Estimated by a model fitted to DFT

1. orthorhombic AgCuS(010) with a monoclinic TaSb₂(20-1) overlayer: estimated r²SCAN+rVV10 (remark: this method failed a lab check: work of separation) work of separation 0.87 J/m²
2. Pbcm CaNb2O4(100) on P42/ncm AuBr(001): estimated r²SCAN+rVV10 work of separation 0.82 J/m²